orthorhombic Bi2TeO6(110)/monoclinic AlGa3N4(010) [wurtzite (11-20)] was studied in ML-r²SCAN+rVV10 (remark: this method failed a lab check), where its interfacial work of separation equals 1.95 J/m2.
Within ML-r²SCAN with HSE06 band edges, an YNi/InP(110) Schottky junction (remark: this method failed a lab check) is found to have an electron barrier height of 0.18 eV.